Machine-learning estimates, not calculations

* HfO2, Au in interstitial configuration with charge +1, monoclinic: ML-predicted r2SCAN migration energy 2.5 eV